Rough figures, taken from calculations and perturbed at random.

As for AuCu on H-terminated diamond (110) (remark: this method failed its lab check), the n-type Schottky barrier height with approximate r2SCAN with HSE06 band edges comes out at 5.0 eV.
Approximate r2SCAN with HSE06 band edges | Ni3Sn4 on Si(110) (remark: this method failed its lab check) | n-type Schottky barrier height | about 0.50 eV
The table lists the approximate r2SCAN with HSE06 band edges n-type Schottky barrier height for Sc2Pt on InGaP2 (001) (remark: this method failed its lab check) as about 0.6 eV.
Approximate r2SCAN with HSE06 band edges | YGa6 on InGaAs2 (001) (remark: this method failed its lab check) | n-type Schottky barrier height | 0.17 eV
With the approximate r2SCAN with HSE06 band edges functional, the n-type Schottky barrier height for Be5Au on Ga2AsSb (001) (remark: this method failed its lab check) works out to about 0.1 eV.
The n-type Schottky barrier height for PtTe2 on Ge (100) (remark: this method failed its lab check), according to approximate r2SCAN with HSE06 band edges, is about 0.48 eV.
In the case of Ti2In5 on Si (111) (remark: this method failed its lab check), the n-type Schottky barrier height from approximate r2SCAN with HSE06 band edges is 0.50 eV.
The approximate r2SCAN with HSE06 band edges value of the n-type Schottky barrier height for TiSi on GaN (000-1) (remark: this method failed its lab check) is -0.03 eV.
This section concerns Y3Au2 on c-BN (110) (remark: this method failed its lab check), whose n-type Schottky barrier height in approximate r2SCAN with HSE06 band edges is about 2.83 eV.
The predicted n-type Schottky barrier height for a full-Heusler Co2FeGa (111) contact to trigonal HfS2 (0001) (remark: this method failed a lab check: a barrier's change between two metals on one substrate), using approximate r2SCAN+rVV10 with HSE06 band edges, is 0.0 eV.
The n-type Schottky barrier height obtained with approximate r2SCAN+rVV10 with HSE06 band edges for an orthorhombic Nb5B6 (010) contact to rhombohedral La2GeI2 (0001) (remark: this method failed a lab check: a barrier's change between two metals on one substrate) is about -0.67 eV.
Our approximate r2SCAN with HSE06 band edges estimate of the n-type Schottky barrier height for Sr on BAs (110) (remark: this method failed a lab check: a barrier's change between two contacts on one III–V crystal; this method failed a lab check: a barrier's change between two nitrides or other such compounds on Si or Ge) is 1.8 eV.
Result for a cubic LaSn3 (100) contact to orthorhombic MgTi2O5 (001) (remark: this method failed a lab check: a barrier's change between two metals on one substrate), approximate r2SCAN+rVV10 with HSE06 band edges level, n-type Schottky barrier height: 0.49 eV.
